Surrogate-model predictions (not simulated directly)

molybdenum, dilute Fe dopant by ML-r2SCAN → ΔH<sub>sol</sub> (elemental solute reference) 0.61 eV